Provenance: each value below was estimated by a machine-learned model emulating the named method, and none was calculated or measured. Some random noise has been added.

Within ML-estimated r²SCAN+rVV10, the work of separation (relaxed, with the impurity staying on whichever surface gives the lower energy) for the In(101)/Al-terminated Ti$_{2}$AlN(0001) junction incorporating 5.8e14 atoms/cm² of O (remark: this method has passed no lab check, and failed one on pairs that react) comes to 0.7 J/m2.
The ML-estimated r²SCAN result for the work of separation after relaxation of Pd(001) on corundum-structured Al$_{2}$O$_{3}$(11$\bar{2}$0) with 9.8e14 atoms/cm² of Zr where the two meet (remark: not checked against measurements) is 2.2 J/m2.
When an overlayer of Ag(111) on C-terminated WC(0001) with 7.8e14 C atoms per square centimetre at the buried interface (remark: not checked against measurements) is treated with ML-estimated r²SCAN, the relaxed work of separation (impurity left on the energetically preferred surface) is 0.32 J/m2.
The association energy (neutral defects, isolated defects minus complex) for the complex formed by P on the O site and interstitial Au in quartz-type GeO2, according to ML-estimated HSE, is 1.6 eV.
The entry for substitutional fluorine paired with substitutional gallium (F_Si–Ga_Si) in elemental silicon-I records the ML-estimated HSE E_bind (positive means attraction) for neutral pair from neutral constituents as 1.79 eV.
The bulk-to-interface segregation energy that ML-estimated r²SCAN assigns to the Nb_i defect at the V$_{3}$Ir/Si(001) interface (remark: an idealized interface) is about -2.9 eV.
For an interface between Cr$_{3}$Ga and Si(111) containing B on the Si sublattice (remark: an idealized interface), the ML-estimated r²SCAN interfacial dopant segregation energy is -0.5 eV.
Within ML-estimated HSE, the pairing energy for neutral pair from neutral constituents (positive means attraction) for a Cr interstitial neighboring a Zr interstitial in zincblende Si0.5Ge0.5 (compositionally ordered alloy) comes to 0.94 eV.
If you need the relaxed work of separation for the interface between NiAl(110) and ZrC(001) containing 4.5e14 Cl atoms per square centimetre (remark: not checked against measurements), ML-estimated r²SCAN gives 0.13 J/m2.
